monoclinic GeSeS (space group #14) by ML-r2SCAN+rVV10 → F_vib(600 K) -154 meV per atom
Zn2Fe3Ag3W8O30 (space group Pmmn) by ML-r2SCAN+U shifted to the HSE06 gap → index of refraction for c-polarized light (589 nm) 2.30
triclinic Cs3GaNb4W4O24 (space group #1) by ML-HSE06 hybrid DFT → electronic polarizability volume 59.4 Å³ per formula unit
tetragonal Mg3RhMo4 (space group #139) by ML-r2SCAN meta-GGA → hyperbolic window width 0.000 eV
BiNb3O9 (space group P21) by ML-r2SCAN meta-GGA → optical reflectivity at photon energies below E_g 0.169
orthorhombic Sr2Cu2NiO5 (space group #71) by ML-r2SCAN meta-GGA → mean-field transition temperature T_MF 548 K
Eu2Rh (space group Fm-3m) by ML-r2SCAN meta-GGA → avg. Im ε_inter for λ from 800 to 2500 nm 27.4
orthorhombic GeMgIr2 (space group #38) by ML-r2SCAN meta-GGA → estimated band gap with SOC 0.00 eV